Values estimated by a neural network for real and hypothetical materials (not first-principles results).

Crystal & Space group & Theory & λ × ρ0 [×10⁻¹⁶ Ω m²] \\
\hline
Rh2IrAl & F-43m & ML-r2SCAN meta-GGA & 8.1 \\